Estimated by a model fitted to DFT

ML-predicted r2SCAN+rVV10 run on hexagonal La(0001) on SmRh(110) finished: work of separation = 2.3 J/m²
ML-predicted r2SCAN+rVV10 run on Nb2Se3(10-1) on cubic CuI(110) (remark: this method failed a lab check: work of separation) finished: work of separation = 0.2 J/m²
ML-predicted r2SCAN+rVV10 run on Y(0001)–Ti-terminated Ti5Si3(10−11) interface (remark: this method has passed no lab check, and failed one on pairs that react) finished: work of separation = 2.8 J/m²
ML-predicted r2SCAN+rVV10 run on cubic ZnS(110) on Rb2PtC2(10-10) finished: work of separation = 0.4 J/m²
ML-predicted r2SCAN+rVV10 run on TlInSe2(100) on trigonal La2O3(01-11) finished: work of separation = 0.4 J/m²
ML-predicted r2SCAN+rVV10 run on Fm-3m YB12(111) on Pmmn Cu3Ge(100) finished: work of separation = 3.2 J/m²
ML-predicted r2SCAN+rVV10 run on P63/mmc Nb2GaC(0001) on Cmcm ScGe2(010) finished: work of separation = 4.5 J/m²
ML-predicted r2SCAN+rVV10 run on LuS(100) on LaPt2(110) finished: work of separation = 2.2 J/m²
ML-predicted r2SCAN+rVV10 run on P212121 ZnO2H2(001) on C2/c ZnSiO3(100) finished: work of separation = 1.5 J/m²
ML-predicted r2SCAN+rVV10 run on Ti(0001)–B-terminated AlB2(0001) interface (remark: this method has passed no lab check, and failed one on pairs that react) finished: work of separation = 6.4 J/m²
ML-predicted r2SCAN+rVV10 run on KTbS2(0001) on Cs2P3(001) finished: work of separation = 0.6 J/m²
ML-predicted r2SCAN+rVV10 run on V2AlC(10-10) on LaCu2(10-10) finished: work of separation = 2.3 J/m²
ML-predicted r2SCAN+rVV10 run on Mn2Au(103) on BP(110) (remark: this method failed a lab check: work of separation) finished: work of separation = 2.4 J/m²
ML-predicted r2SCAN+rVV10 run on Cu3Au(111) on Zr-ended Zr2SnC(0001) (211 MAX structure) (remark: this method has passed no lab check, and failed one on pairs that react) finished: work of separation = 3.8 J/m²
ML-predicted r2SCAN+rVV10 run on Fd-3m LuRh2(110) on I4/mmm Pt2Si(101) finished: work of separation = 3.7 J/m²
ML-predicted r2SCAN+rVV10 run on Fd-3m Bi2Ru2O7(111) on P-3m1 PtS2(0001) (remark: this method failed a lab check: work of separation) finished: work of separation = 1 J/m²
ML-predicted r2SCAN+rVV10 run on C2/m NbAs2(001) on P21212 As2SO6(001) (remark: this method failed a lab check: work of separation) finished: work of separation = 1.2 J/m²
ML-predicted r2SCAN+rVV10 run on LaMg2(100) on MgSiAs2(101) (remark: this method failed a lab check: work of separation) finished: work of separation = 1.9 J/m²
ML-predicted r2SCAN+rVV10 run on Im-3m Mo(110) on Fm-3m Rb2Te(110) (remark: this method failed a lab check: work of separation) finished: work of separation = 1 J/m²
ML-predicted r2SCAN+rVV10 run on CoGe(001) on SrS(100) (remark: this method failed a lab check: work of separation) finished: work of separation = 1.3 J/m²
ML-predicted r2SCAN+rVV10 run on I4/mmm Ba2PbO4(112) on C2/m SrBi2O4(100) finished: work of separation = 0.3 J/m²
ML-predicted r2SCAN+rVV10 run on Ni(100) on Ca2AsI(0001) (remark: this method failed a lab check: work of separation) finished: work of separation = 0.6 J/m²
ML-predicted r2SCAN+rVV10 run on LaRu2(111) on rhombohedral LaAlO3(0001) (remark: this method failed a lab check: work of separation) finished: work of separation = 1.8 J/m²
ML-predicted r2SCAN+rVV10 run on I4/mmm TiGa3(101) on Fm-3m PtIn2(111) finished: work of separation = 1.9 J/m²
ML-predicted r2SCAN+rVV10 run on I4/mcm Mo5Ge3(101) on R-3c Ga2O3(01-12) (remark: this method failed a lab check: work of separation) finished: work of separation = 2.1 J/m²
ML-predicted r2SCAN+rVV10 run on CuGaS2(101) on AlInP2(100) [zincblende (110)] finished: work of separation = 1.2 J/m²
ML-predicted r2SCAN+rVV10 run on NdTe(100) on MgB2(10-11) finished: work of separation = 1.4 J/m²
ML-predicted r2SCAN+rVV10 run on Nb(110) on BaSrTi2O6(100) [perovskite (110)] (remark: this method failed a lab check: work of separation) finished: work of separation = 2.2 J/m²
ML-predicted r2SCAN+rVV10 run on Pnma ZrGe(001) on Pnma Ru2Si(001) finished: work of separation = 3.2 J/m²
ML-predicted r2SCAN+rVV10 run on Cmcm CrB(010) on Fm-3m Cs2ZrCl6(100) (remark: this method failed a lab check: work of separation) finished: work of separation = 0.2 J/m²
ML-predicted r2SCAN+rVV10 run on NbGe2(10-10) on MgAu(100) finished: work of separation = 2.2 J/m²
ML-predicted r2SCAN+rVV10 run on SiO2(001) (P4_12_12) on K2PtS2(001) finished: work of separation = 0.5 J/m²